Machine-learning estimates, not calculations

hexagonal La2O3 in P-3m1, Cd on La's site next to interstitial Li
functional: ML-predicted hybrid DFT (HSE06)
Eb for neutral pair from neutral constituents (energy cost of separating the pair): 4.89 eV

GaSb, Li_Ga-Te_Sb
functional: estimated hybrid DFT (HSE06)
Eb for (Li_Ga–Te_Sb)′ from Li_Ga′′ + Te_Sb^{•} (energy cost of separating the pair): 0.81 eV

h-BN in P63/mmc, C on N's site next to Na on B's site
functional: ML-predicted hybrid DFT (HSE06)
remark: shallow levels aren't counted
charge-state transition level (-2/-3) referenced to the VBM: 4.92 eV

4H-SiC, Al_Si-F_Si
functional: ML-predicted hybrid DFT (HSE06)
Eb for (Al_Si–F_Si)^{••} from Al_Si′ + F_Si^{•••} (energy cost of separating the pair): 1.52 eV

alpha-Al2O3, Be_Al-Sn_Al
functional: ML-predicted hybrid DFT (HSE06)
Eb for neutral pair from neutral constituents (energy cost of separating the pair): 5.53 eV

monoclinic ordered Hf0.5Zr0.5O2 in Pc, In_Hf-Y_Zr, an ordered alloy
functional: ML-estimated hybrid DFT (HSE06)
Eb for neutral pair from neutral constituents (energy cost of separating the pair): 0.8 eV

polar orthorhombic HfO2 in Pca2_1, Ru hopping between interstitial positions, q = 0
functional: estimated hybrid DFT (HSE06)
migration barrier: 1.88 eV

c-In2O3, C_i-O_i
functional: ML-hybrid DFT (HSE06)
Eb for (C_i–O_i)^{••••} from C_i^{••••} + O_i^{×} (energy cost of separating the pair): 0.74 eV